Estimates, from a fitted model

Columns: ML-estimated melting point [kelvin]; ML-estimated bulk modulus [GPa]; ML-estimated volume per atom [Å³]; ML-estimated formation enthalpy [eV/atom]; ML-estimated room-temperature thermal conductivity [W/(m K)]
thallium copper fluoride TlCuF5: 778 37.8 13.5 -1.9 1.47
calcium triphosphide (CaP3): 1304 53 20 -0.70 3.48
iron tin fluoride Fe0.5Sn0.3F3.5: 515 19.8 13.3 -2.2 1.98
nitrogen trifluoride (NF3) [No. 19]: 77.2 3.67 15.6 -0.58 1.83
Cs9Fe8Tb26 intermetallic: 960 20.6 38 -0.02 1.00
magnesium antimonide MgSb: 999 42.1 27 -0.37 2.90
rhenium lead oxide Re3Pb2O8: 1523 145 13.3 -1.5 3.84
chromium gallium oxide Cr0.55Ga1.45O3: 2094 209 10.1 -2.3 5.9
iron(III) iodide (FeI3): 619 12.8 36 -0.30 1.11
sodium arsenide NaAs: 859 26.3 24 -0.40 1.38
GaCu5 intermetallic [No. 191]: 1152 132 12.3 -0.08 139
perovskite ErScO3: 2399 177 12.1 -3.9 2.69
PtOs intermetallic [No. 221]: 2392 328 14.3 0.09 64
EuSbO4: 1839 152 13.0 -2.6 6.2
WNF [No. 14]: 1673 167 11.5 -1.3 20.0
S4Pd9: 1212 140 15.4 -0.27 1.85
potassium barium fluoride KBaF3: 1324 40.1 20 -3.7 2.42
gallium telluride Ga2Te: 777 37.7 25 -0.27 13.8
Na2H5F7: 346 18.0 11.0 -2.1 2.73
sodium europium chloride Na3EuCl6: 872 22.8 26 -2.3 1.38
lanthanum hafnium iodide LaHfI7: 946 13.1 41 -1.3 0.59
RbCaI3: 845 13.8 43 -1.8 0.64
NdCo2Si1.9Ge0.1: 1851 123 15.5 -0.72 28.3
potassium lanthanum iodide K3LaI6 [No. 225]: 848 11.0 47 -1.7 0.62